Machine-learning estimates for real and hypothetical materials

BiAl2ScO6 in R3, at 300 K by ML-r2SCAN+U => kL (no isotope scattering) 6 W/m·K
Pb3S2Cl2 in C2/m by ML-r2SCAN+rVV10 => hole effective mass 0.6 m_e
Pd(111) on Si3N4(10−10) (α-silicon nitride structure) by ML-r2SCAN+rVV10 with HSE06 band edges => electron barrier height 4.4 eV
Ag5BiF8 in I-4 by ML-r²SCAN => ΔHf -1.5 eV per atom
Ti2V2O9 in C2/c, oxygen diffusion via vacancies, ion charge: 2, path: the easiest by ML-r2SCAN+U on a learned potential's paths => barrier height for migration 0.8 eV
melt-quenched amorphous B2Ca87Mg3Ti8 by ML-r²SCAN (remark: a learned potential made the glass) => energy of formation from the elements 0.1 eV per atom
Cu5Ni3Ir2 in I4/mmm by ML-r²SCAN => Drude plasma frequency 4.4 eV
ScMnZn11Cu3Ni in C2/m by ML-r²SCAN => Drude plasma frequency 3.6 eV